{"formula": "barium bismuth oxide (BaBi2O6)", "sg": "P-31m", "xc": "ML-r2SCANh", "static dielectric constant": 11.1}
{"formula": "lanthanum gold indium selenide (La3AuIn2Se8)", "sg": "I-42d", "xc": "ML-r²SCAN", "static dielectric constant": 22.4}
{"formula": "Ag2ZnSiTe4", "sg": "I-4", "xc": "ML-HSEsol", "static dielectric constant": 10.2}
{"formula": "lithium silver oxide (LiAg3O2)", "sg": "Ibam", "xc": "ML-r²SCAN", "static dielectric constant": 10.1}
{"formula": "La2Ta2O7Cl2", "sg": "P42/m", "xc": "ML-r2SCAN+U, with HSE06's ε∞", "static dielectric constant": 22.9}
{"formula": "potassium tin sulfide (K4SnS4)", "sg": "P-421c", "xc": "ML-HSEsol", "static dielectric constant": 7.0}
{"formula": "KNiY2(PO4)3·2H2O", "sg": "C2/c", "xc": "ML-r2SCAN+U and HSE06", "static dielectric constant": 8.2}
{"formula": "ErOBr", "sg": "R-3m", "xc": "ML-r2SCAN+rVV10 and HSE06", "static dielectric constant": 8.5}
{"formula": "rubidium indium diselenide (RbInSe2)", "sg": "C2/c", "xc": "ML-r2SCAN and r2SCAN+rVV10", "static dielectric constant": 8.5}
{"formula": "zinc metaborate (ZnB2O4)", "sg": "Pbcn", "xc": "ML-r2SCAN+rVV10", "static dielectric constant": 6.9}
{"formula": "SrLaPTe", "sg": "R3m", "xc": "ML-r2SCAN and r2SCAN+rVV10", "static dielectric constant": 17.7}
{"formula": "Y2MgBe2Si2O10", "sg": "P21/c", "xc": "ML-r²SCAN", "static dielectric constant": 10.1}
{"formula": "barium strontium palladium oxide (BaSrPdO3)", "sg": "C2/m", "xc": "ML-r²SCAN", "static dielectric constant": 15.2}
{"formula": "Ba2LaNbO6", "sg": "R-3", "xc": "ML-r²SCAN", "static dielectric constant": 50.0}
{"formula": "MgMoO4", "sg": "P4222", "xc": "ML-r²SCAN", "static dielectric constant": 7.0}
{"formula": "strontium neodymium ruthenium oxide (Sr3NdRu2O9)", "sg": "P63/mmc", "xc": "ML-PBEsol+U", "static dielectric constant": 28.2}